Approximate values from a learned model for known or invented materials (not first-principles results):

Task: estimate the ML-DFT-r2SCAN result for Sc2FeZnC (space group P4/mmm).
Answer: modulus of elasticity in shear 78 GPa

Q: What does ML-DFT-r2SCAN give for zirconium manganese copper antimonide (ZrMnCu$_{6}$Sb$_{3}$) (space group P4/nmm, No. 129)?
A: The modulus of elasticity in shear is 34.2 GPa.

Task: estimate the ML-DFT-r2SCAN result for Y3Co2Si4 (space group P-43m).
Answer: modulus of elasticity in shear 64 GPa

Q: What does ML-DFT-r2SCAN give for NaInCl4 (space group Cmcm)?
A: The modulus of elasticity in shear is 6.3 GPa.

Q: What does ML-DFT-r2SCAN give for Al6 Be2 Ge6 Sc1 Sr4 (space group I4/mmm, No. 139)?
A: The modulus of elasticity in shear is 40.7 GPa.

Q: What does ML-DFT-PBEsol give for LiZr$_{3}$In$_{4}$ intermetallic (space group I4/mmm, No. 139)?
A: The modulus of elasticity in shear is 48.3 GPa.

Task: estimate the ML-DFT-r2SCAN result for vanadium zinc silicide (V$_{12}$Zn$_{3}$Si) (space group Pmmm, No. 47).
Answer: modulus of elasticity in shear 69 GPa

Q: What does ML-DFT-r2SCAN give for Al1 As4 Be1 Ga3 S1 (space group I$\bar{4}$2m, No. 121)?
A: The modulus of elasticity in shear is 48.3 GPa.